| compound | symmetry | theory | Δn (long-wavelength limit) |
|---|---|---|---|
| SnCs$_{6}$Br$_{8}$ | #34 | ML-r2SCAN+rVV10 shifted to the HSE06 gap | 0.0071 |